| formula | symmetry | functional | remark | result |
|---|---|---|---|---|
| amorphous silicon lanthanum tantalum oxide (Si0.6La0.22Ta0.18O1.98) | - | ML-r²SCAN+rVV10 | a learned potential made the glass | Young's modulus 69 GPa |
| AlAsP (P content 56.25%)/In0.0625Al0.875Ga0.0625P, strained to GaP0.875Sb0.125 (001) | - | ML-HSE06 + SOC | this method failed a lab check | hole barrier from the first layer into the second 0.19 eV |
| orthorhombic HfPdSn(110) | #42 | ML-DFT-r2SCAN | - | work function 4.27 eV |
| Si(111) with a PdGa overlayer, with Er segregation | - | ML-r²SCAN with HSE06 band edges | this method failed a lab check; 4f levels left out | electron barrier 0.46 eV |